AlWOxNy glass (Al:W = 66:34, O:N = 63:37) / ML-r²SCAN with HSE06's shift (remark: a learned potential made the glass; this method failed a lab check) / predicted Tauc-plot optical bandgap 3.54 eV
LaAlHfOxNy glass (La:Al:Hf = 47:34:19, O:N = 64:36) / ML-r²SCAN with HSE06's shift (remark: a learned potential made the glass; this method failed a lab check) / predicted Tauc-plot optical bandgap 3.57 eV
amorphous Ge57Ga9Se14Te20 / ML-r²SCAN with HSE06's shift (remark: a learned potential made the glass; this method failed a lab check) / predicted Tauc-plot optical bandgap 0.51 eV
Ga12Ge28In36Se24 glass / ML-r²SCAN with HSE06's shift (remark: a learned potential made the glass; this method failed a lab check) / predicted Tauc-plot optical bandgap 0.36 eV